Sc3Al(TeO6)(BO3)2 (R3), temperature: 300 / ML-r2SCAN meta-GGA / lattice contribution to the thermal conductivity at room temperature (directional average, single isotope per element, r2SCAN + BTE): 9.7 W/(m·K)
MgGaO(PO4) (C2/c), at 300 K / ML-r2SCAN meta-GGA / lattice thermal conductivity κ_pure of isotopically pure material: 6.4 W/(m·K)
Ni2V2O7 (P21/c), at 300 kelvin / ML-r2SCAN meta-GGA / lattice thermal conductivity κ_pure of isotopically pure material: 8.5 W/(m·K)
LaMg2Cr3S8 (R-3m), at 300 kelvin / ML-r2SCAN meta-GGA / lattice thermal conductivity κ_pure of isotopically pure material: 8.0 W/(m·K)
InBiS (Cmc21), at 300 kelvin / ML-r2SCAN+rVV10 / lattice thermal conductivity κ_pure of isotopically pure material: 2.64 W/(m·K)
Cs2KNbSe4 (Fddd), at 300 K / ML-r2SCAN+rVV10 / lattice thermal conductivity κ_pure of isotopically pure material: 0.302 W/(m·K)
CuZnAlTe3 (Cm) / ML-r2SCAN+rVV10 / lattice contribution to the thermal conductivity at room temperature (directional average, single isotope per element, r2SCAN + BTE): 11.1 W/(m·K)
BaCaTiF7 (P21/c), at 300 K / ML-r2SCAN+U / lattice thermal conductivity κ_pure of isotopically pure material: 1.16 W/(m·K)
Ca2TiSnO6 (P1), at 300 kelvin / ML-r2SCAN meta-GGA / lattice thermal conductivity κ_pure of isotopically pure material: 5.2 W/(m·K)
SrAl2Se4 (I422), at 300 K / ML-r2SCAN+rVV10 / lattice thermal conductivity κ_pure of isotopically pure material: 2.86 W/(m·K)
BaMg2F6 (P4/mmm), at 300 kelvin / ML-r2SCAN meta-GGA / lattice thermal conductivity κ_pure of isotopically pure material: 4.0 W/(m·K)
Cd8Hg3S11 (R3m), at 300 kelvin / ML-r2SCAN meta-GGA / lattice thermal conductivity κ_pure of isotopically pure material: 1.26 W/(m·K)